ML estimates for real and hypothetical materials (not first-principles results)

B2RhPd (space group Fm-3m); ML-r²SCAN; predicted band gap 0.00 eV
orthorhombic AlSrSbO (space group Cmcm, orthorhombic); ML-r²SCAN+rVV10; predicted band gap 0.66 eV